Approximate values from a learned model for materials that may not exist (not calculations).

When In0.125Al0.875As/GaP on GaAs(001) is calculated with ML-HSE06+SOC (remark: this method failed a lab check), the VBO (In0.125Al0.875As − GaP) is -0.1 eV. We ran ML-HSE06+SOC on GaAs0.6875Sb0.3125/Si on Ge(110) (remark: this method failed a lab check) and found that its VBO (GaAs0.6875Sb0.3125 − Si) is 0.5 eV. We ran ML-HSE06+SOC on AlAs0.125P0.875/In0.5Al0.3125Ga0.1875P, (001) orientation, at the in-plane lattice constant of GaAs0.8125P0.1875 (remark: this method failed a lab check) and found that its VBO (AlAs0.125P0.875 − In0.5Al0.3125Ga0.1875P) is -0.2 eV. When Zn0.625Cd0.375Se0.4375Te0.5625/Al0.75Ga0.25Sb, (001) orientation, at the in-plane lattice constant of ZnTe is calculated with ML-HSE06+SOC (remark: this method failed a lab check), the VBO (Zn0.625Cd0.375Se0.4375Te0.5625 − Al0.75Ga0.25Sb) is -0.8 eV. We ran ML-HSE06+SOC on AlAs0.125Sb0.875/Cd0.6875Mg0.3125Se, (001) orientation, at the in-plane lattice constant of GaSb (remark: this method failed a lab check) and found that its VBO (AlAs0.125Sb0.875 − Cd0.6875Mg0.3125Se) is 1.4 eV. We ran ML-HSE06+SOC on MgS0.3125Te0.6875/MgS0.5Se0.0625Te0.4375, (110) orientation, at the in-plane lattice constant of InAs (remark: this method failed a lab check) and found that its VBO (MgS0.3125Te0.6875 − MgS0.5Se0.0625Te0.4375) is 0.2 eV. We ran ML-HSE06+SOC on GaAs0.0625Sb0.9375/Al0.25Ga0.75Sb, (001) orientation, at the in-plane lattice constant of InP (remark: this method failed a lab check) and found that its VBO (GaAs0.0625Sb0.9375 − Al0.25Ga0.75Sb) is 0.1 eV. We ran ML-HSE06+SOC on In0.75Ga0.25As0.4375P0.1875Sb0.375/GaSb, (001) orientation, at the in-plane lattice constant of GaSb (remark: this method failed a lab check) and found that its VBO (In0.75Ga0.25As0.4375P0.1875Sb0.375 − GaSb) is -0.3 eV. We ran ML-HSE06+SOC on AlSb/In0.6875Ga0.3125As0.1875P0.8125 on ZnSe(001) (remark: this method failed a lab check) and found that its VBO (AlSb − In0.6875Ga0.3125As0.1875P0.8125) is 1.0 eV. We ran ML-HSE06+SOC on In0.0625Ga0.9375Sb/In0.1875Al0.8125P0.0625Sb0.9375, (110) orientation, at the in-plane lattice constant of GaSb (remark: this method failed a lab check) and found that its VBO (In0.0625Ga0.9375Sb − In0.1875Al0.8125P0.0625Sb0.9375) is 0.3 eV. When Cd0.1875Zn0.8125O/GaN, (0001) orientation, at the in-plane lattice constant of GaN is calculated with ML-HSE06+SOC (remark: this method failed a lab check), the VBO (Cd0.1875Zn0.8125O − GaN) is 0.2 eV. We ran ML-HSE06+SOC on Al0.125Ga0.875As0.125Sb0.875/In0.3125Al0.6875As0.5Sb0.5, (001) orientation, at the in-plane lattice constant of InP (remark: this method failed a lab check) and found that its VBO (Al0.125Ga0.875As0.125Sb0.875 − In0.3125Al0.6875As0.5Sb0.5) is 0.5 eV.